Estimated by a model fitted to DFT

Crystal  Case  Theory  Remark  Ε(+2/0) − E_V [eV]
β-Si3N4  Si_N-K_i complex  surrogate HSE06  shallow levels aren't counted  2.49